Rough figures, taken from calculations and perturbed at random

1. 4H-SiC [P63mc], nearest-neighbor pair of a N atom occupying a C site and a Cl_C substitution: approximate HSE06 (remark: Cl_C–N_C(+4) may not be converged) binding energy (positive if they attract) (Cl_C(+3) + N_C(+1) → Cl_C–N_C(+4)) -1.52 eV
2. monoclinic HfO2 [P21/c], N on the O site beside a F_O substitution: approximate HSE06 association energy for F_O(+1) + N_O(+4) → F_O–N_O(+5) -0.78 eV
3. rutile GeO2, nearest-neighbor pair of nitrogen at an oxygen site and a gallium atom occupying a germanium site: approximate HSE06 charge-neutral pair binding energy 0.43 eV
4. cubic Sc2O3 [Ia-3], F-on-O substitution with Zr substituting for Sc as its nearest neighbour: approximate HSE06 pair binding energy at total charge +1 -0.22 eV
5. InGaZnO4 [P2/m], Sn-on-Ga substitution immediately neighbouring a vacancy left by a missing O atom, an ordered alloy: approximate HSE06 binding energy of the complex formed via Sn_Ga(+1) + v_O(0) → Sn_Ga–v_O(+1) 1.27 eV
6. alpha-Al2O3 [R-3c], 1NN complex of O at an interstitial site with Hf substituting for Al: approximate HSE06 binding energy, neutral complex from neutral partners 3.55 eV
7. rock-salt MgO, Ga in place of one Mg atom beside Al on the Mg site: approximate HSE06 binding energy (positive if they attract) (Fermi level at mid-gap) -0.63 eV
8. wurtzite GaN, Mg at a site normally held by Ga as a nearest neighbour of the Ga interstitial: approximate HSE06 (remark: Mg_Ga–Ga_i(+2) has rearranged away from the named sites) binding energy of the neutral pair 4.73 eV